Estimated by a model fitted to DFT

surrogate HSE06 run on monoclinic HfO2, one Y atom in place of a host Hf atom directly beside a single Re atom replacing Hf finished: defect-pair binding energy for Re_Hf(+1) + Y_Hf(-1) → Re_Hf–Y_Hf(0) = 0.33 eV
ML-HSE06 run on ZrO2 in P42/nmc, W(i)(+3), tetragonal finished: hopping barrier for long-range diffusion = 2.37 eV
ML-HSE06 run on silicon, As_Si-O_Si complex (remark: shallow levels aren't counted) finished: distance of the +1/0 level below the conduction band = 0.43 eV
ML-predicted HSE06 run on SiGe, ordered as zinc blende (the real alloy is random), P on Ge's site next to interstitial N finished: reaction energy gain for P_Ge(+1) + N_i(-1) → P_Ge–N_i(0) = 0.89 eV
ML-predicted HSE06 run on theta-Al2O3, Be on Al's site next to interstitial Cu (remark: shallow levels aren't counted) finished: +2/+1 ionization level above the VBM = 0.92 eV
ML-predicted HSE06 run on 4H-SiC in P63mc, Si-on-C substitution and K substituting for Si side by side finished: binding energy of the complex formed via K_Si(-3) + Si_C(0) → K_Si–Si_C(-3) = 0.02 eV